# ML estimates for possibly hypothetical materials (not first-principles results)

ML-r2SCAN+rVV10 predicts that hexagonal LaGa2(10-12) grown on orthorhombic Ca2SiO4(100) (remark: this method failed a lab check) has a work of separation W_sep of 1.22 J m⁻². ML-r2SCAN+rVV10 gives orthorhombic HfSi2(001) grown on orthorhombic BiVO4(010) (remark: this method failed a lab check) a work of separation W_sep of 1.24 J m⁻². ML-r2SCAN+rVV10 gives pyrite-type PdAs2(100) grown on SiC(110) (F-43m) (remark: this method failed a lab check) a work of separation W_sep of 2.12 J m⁻². ML-r2SCAN+rVV10 predicts that fcc Ag(100) grown on cubic SrTiO3(110), lattice match 3 (remark: this method failed a lab check) has a work of separation W_sep of 0.78 J m⁻². ML-r2SCAN+rVV10 predicts that bcc Na(110) grown on fcc Au(111) (remark: this method failed a lab check) has a work of separation W_sep of 1.61 J m⁻². ML-r2SCAN+rVV10 gives tetragonal HfH2(101) grown on trigonal BaMg2As2(0001) (remark: this method failed a lab check) a work of separation W_sep of 1.06 J m⁻². ML-r2SCAN+rVV10 gives P-3m1 HfSe2(0001) on P3221 SiO2(10-11), fit 2 (remark: this method failed a lab check) a work of separation W_sep of 0.71 J m⁻². ML-r2SCAN+rVV10 predicts that cubic Ni3Ge(110) grown on perovskite KMgH3(100), lattice match 4 (remark: this method failed a lab check) has a work of separation W_sep of 1.67 J m⁻². ML-r2SCAN+rVV10 gives Pm-3m YPd3(111) on R-3c TeO3(10-11) (remark: this method failed a lab check) a work of separation W_sep of 3.68 J m⁻². ML-r2SCAN+rVV10 predicts that D022 NbGa3(101) grown on hexagonal ZnO(0001)A (remark: this method failed a lab check) has a work of separation W_sep of 2.65 J m⁻². ML-r2SCAN+rVV10 predicts that Fm-3m Cs2PbCl6(110) on I-42d ZnSnSb2(101) (remark: this method failed a lab check) has a work of separation W_sep of 0.72 J m⁻². ML-r2SCAN+rVV10 predicts that rock-salt LiF(100) grown on hexagonal K3P(10-11) (remark: this method failed a lab check) has a work of separation W_sep of 0.22 J m⁻². ML-r2SCAN+rVV10 predicts that hexagonal Re(0001) grown on rhombohedral LaAlO3(01-12) (remark: this method failed a lab check) has a work of separation W_sep of 1.40 J m⁻². ML-r2SCAN+rVV10 predicts that Fm-3m LiF(100) on Cmc21 Si2N2O(110) (remark: this method failed a lab check) has a work of separation W_sep of 1.17 J m⁻². ML-r2SCAN+rVV10 gives fcc Cu(110) grown on fcc Ac(111) (remark: this method failed a lab check) a work of separation W_sep of 2.58 J m⁻². ML-r2SCAN+rVV10 predicts that Pm-3m ScAl3(100) on R-3m NaInS2(10-14) (remark: this method failed a lab check) has a work of separation W_sep of 1.13 J m⁻². ML-r2SCAN+rVV10 gives P42/mnm MoO2(001) on Fm-3m PaN(110) (remark: this method failed a lab check) a work of separation W_sep of 3.41 J m⁻². ML-r2SCAN+rVV10 gives trigonal Sb2Te(0001) grown on tetragonal BaHfN2(001) (remark: this method failed a lab check) a work of separation W_sep of 0.55 J m⁻². ML-r2SCAN+rVV10 gives monoclinic Ga2O3(100) grown on cubic AlP(110), lattice match 2 (remark: this method failed a lab check) a work of separation W_sep of 0.76 J m⁻². ML-r2SCAN+rVV10 predicts that cubic ZrRh3(110) grown on rhombohedral KPrTe2(0001) (remark: this method failed a lab check) has a work of separation W_sep of 0.94 J m⁻². ML-r2SCAN+rVV10 predicts that cubic YNiBi(100) grown on cubic Si(100) (remark: this method failed a lab check) has a work of separation W_sep of 2.17 J m⁻². ML-r2SCAN+rVV10 predicts that cubic Sr3SnO(110) grown on monoclinic Gd3BiO3(001) (remark: this method failed a lab check) has a work of separation W_sep of 1.23 J m⁻². ML-r2SCAN+rVV10 gives tetragonal InGaAs2(001) [zincblende (100)] grown on tetragonal AgGaS2(101) (remark: this method failed a lab check) a work of separation W_sep of 0.78 J m⁻². ML-r2SCAN+rVV10 predicts that rhombohedral Pd20Te7(10-11) grown on hexagonal Ru7B3(0001) (remark: this method failed a lab check) has a work of separation W_sep of 3.66 J m⁻².